Estimated by a model fitted to DFT

| crystal | symmetry | case | theory | remark | result |
|---|---|---|---|---|---|
| h-BN | - | V_N-Re_B associate | ML-predicted HSE | - | binding energy (positive if they attract) (Re_B(0) + v_N(+1) → Re_B–v_N(+1)) 4.25 eV |
| rhombohedral YOF | - | sulfur diffusing interstitially, charge state -2 | estimated r²SCAN | - | migration barrier 1.6 eV |
| wurtzite GaN | P63mc | Y_Ga-Mn_Ga associate | ML-predicted HSE | - | binding energy (positive if they attract) (Mn_Ga(+2) + Y_Ga(0) → Mn_Ga–Y_Ga(+2)) 0.22 eV |
| ordered Hf0.5Zr0.5O2 | Pc | Cr_i-Re_Zr associate, ordered arrangement of the alloy atoms | surrogate HSE | shallow levels aren't counted | transition level above valence band (+3/+2) 2.76 eV |
| α-Al2O3 | R-3c | Cr_i-Ca_Al associate | surrogate HSE | shallow levels aren't counted | transition level above valence band (+2/+1) 2.19 eV |
| 3C-SiC | F-43m | Be_i-Zn_C associate | estimated HSE | - | binding energy (positive if they attract) (Zn_C(-2) + Be_i(+2) → Zn_C–Be_i(0)) 3.19 eV |
| baddeleyite-type HfO2 | - | Ti_Hf-Se_O associate | estimated HSE | shallow levels aren't counted | transition level above valence band (-1/-2) 5.22 eV |
| α-quartz GeO2 | - | vanadium diffusing interstitially, charge state +5 | estimated HSE | - | migration barrier 1.24 eV |